Machine-learning estimates, not calculations

With surrogate r2SCAN+rVV10, we obtain for Sr (001) on top of N-terminated ε-TaN-type TaN (11$\bar{2}$1) (remark: this method has passed no lab check, and failed one on pairs that react) a work of separation W$_{sep}$ of 2.21 J/m².
Calculations on cubic SrHg (110)/orthorhombic SrHfO$_{3}$ (010) with surrogate r2SCAN+rVV10 (remark: this method failed a lab check: work of separation) yield a work of separation W$_{sep}$ of 1.15 J/m².
Calculations on trigonal Ag$_{2}$F (01$\bar{1}$1)/B1 TbTe (100) with surrogate r2SCAN+rVV10 yield a work of separation W$_{sep}$ of 1.74 J/m².
Calculations on monoclinic ZnV$_{2}$O$_{6}$ (001)/rhombohedral Al$_{2}$O$_{3}$ (0001) with surrogate r2SCAN+rVV10 yield a work of separation W$_{sep}$ of 1.22 J/m².
Calculations on tetragonal BaCu$_{2}$O$_{2}$ (100)/orthorhombic TlAgTe (101) with surrogate r2SCAN+rVV10 yield a work of separation W$_{sep}$ of 0.82 J/m².
With surrogate r2SCAN+rVV10, we obtain for Bi (0001) on top of HfGeO$_{4}$ (001) (remark: this method failed a lab check: a work of adhesion's change between two substrates) a work of separation W$_{sep}$ of 0.28 J/m².
With surrogate r2SCAN+rVV10, we obtain for C2/c Cu6Sn5(001) on P-3m1 CaZn2P2(0001) (remark: this method failed a lab check: work of separation) a work of separation W$_{sep}$ of 1.11 J/m².
Calculations on P4/mmm Ba2Nb5O9(001) on P4/nmm SrHBr(001) with surrogate r2SCAN+rVV10 (remark: this method failed a lab check: work of separation) yield a work of separation W$_{sep}$ of 0.59 J/m².
With surrogate r2SCAN+rVV10, we obtain for L12 TmIn$_{3}$ (110)/cubic LuNiSb (100) (remark: this method failed a lab check: work of separation) a work of separation W$_{sep}$ of 1.97 J/m².
Calculations on B2 SmRh (111)/orthorhombic Ca$_{3}$SiO (110) with surrogate r2SCAN+rVV10 (remark: this method failed a lab check: work of separation) yield a work of separation W$_{sep}$ of 1.92 J/m².
Calculations on tetragonal CuAu (110)/corundum-type Cr$_{2}$O$_{3}$ (0001) with surrogate r2SCAN+rVV10 (remark: this method failed a lab check: work of separation) yield a work of separation W$_{sep}$ of 1.51 J/m².
Calculations on P6/mmm YCo5(0001) on P42/mnm TaO2(101) with surrogate r2SCAN+rVV10 yield a work of separation W$_{sep}$ of 2.85 J/m².